Estimates for ideal, clean interfaces

Compound & Method & Remark & Ideal work of separation [J/m^2] \\
\hline
Pd$_2$Si(10$\bar{1}$0)/Ru(10$\bar{1}$0) stack & ML-estimated r2SCAN+rVV10 & - & 4.04 \\
N-terminated tungsten carbide-structured TaN(0001) with a Sr(001) overlayer & ML-estimated r2SCAN+rVV10 & this method has passed no lab check, and failed one on pairs that react & 3.38 \\
LaPt₂(111) on top of BaNiO₃(101̄0) & ML-estimated r2SCAN+rVV10 & this method failed a lab check: work of separation & 3.03 \\
Zr(0001)/NbTe$_2$(20$\bar{1}$) stack & ML-estimated r2SCAN+rVV10 & - & 2.11 \\